ML estimates (not calculations).

With ML-r²SCAN, we obtain for SrSc2MgRh4 in Pmm2 a −ε1/ε2 at 633 nm of 0.4.
With ML-r²SCAN, we obtain for MgTaO(AsO4) in P212121 a mean vibrational frequency of 372 cm-1.
With ML-r²SCAN, we obtain for BaScMg₃GaO₇ in P6₃mc, No. 186 an estimated derivative of the band gap with respect to ln V of -5.2 eV.
With ML-r2SCAN+rVV10, we obtain for Sr₄Se₃S in Pmn2₁, No. 31 a maximum phonon gap of 6 cm-1.
Calculations on ScHfPSi in R3m, No. 160 with ML-r²SCAN yield an elastic constant C11 of 187 GPa.
Calculations on AgBi₂CuSe₄ in Pmn2₁, No. 31 with ML-r2SCAN+rVV10 yield a ferromagnetic stabilization energy relative to the lowest competing magnetic order of -5 meV per magnetic atom.
Calculations on MgAg9Sn3Au3 in P63/mmc with ML-r²SCAN yield a ħω_p,min of 4.7 eV.
With ML-r²SCAN, we obtain for SrGa₃Al in I4mm, No. 107 a ħω_p,min of 2.5 eV.